Rough figures, taken from calculations and perturbed at random

We ran approximate HSE06 on a tin substitutional on hafnium adjacent to a zirconium substitutional on hafnium in m-HfO2 and found that its ε(0/-2) − E_v is 4.21 eV.